Zr4PdZn (space group No. 97) was studied in ML-DFT-r2SCAN, where its predicted band gap equals 0.00 eV. CaAg5Zn7 (space group No. 35) was studied in ML-DFT-r2SCAN, where its predicted band gap equals 0.00 eV. Within ML-DFT-r2SCAN, ThRuGe (space group No. 187) is found to have a predicted band gap of 0.00 eV. Within ML-DFT-r2SCAN, Ta4Mn2B7Ir (space group No. 139) is found to have a predicted band gap of 0.00 eV. niobium dioxyfluoride (space group No. 152) was studied in ML-r2SCAN+rVV10, where its predicted band gap equals 2.98 eV. Within ML-r2SCAN+U, KYCoMnO5 (space group No. 8) is found to have a predicted band gap of 0.64 eV. Within ML-r2SCAN+rVV10, Cs2HfSe4 (space group No. 61) is found to have a predicted band gap of 1.84 eV. La2RhCo3Pt4 (space group No. 115) was studied in ML-DFT-r2SCAN, where its predicted band gap equals 0.00 eV. CsCe(CO3)2 (space group No. 15) was studied in ML-r2SCAN+U, where its predicted band gap equals 1.98 eV. Within ML-DFT-r2SCAN, Cs2HgSnSe4 (space group P2/c) is found to have a predicted band gap of 1.92 eV. Within ML-DFT-r2SCAN, TiRhTe4 (space group I4/m) is found to have a predicted band gap of 0.00 eV. Hf9Ag3Ge3P15Pb (space group No. 12) was studied in ML-DFT-r2SCAN, where its predicted band gap equals 0.00 eV.